BiYbLi (space group P1, #1) was studied in ML-r2SCAN+rVV10, where its electronic density of states at the Fermi level N(EF) equals 0.31 per eV per atom.

Within ML-r2SCAN meta-GGA, NbPd2Sc2 (space group P4/mbm, #127) is found to have an electronic density of states at the Fermi level N(EF) of 0.8 per eV per atom.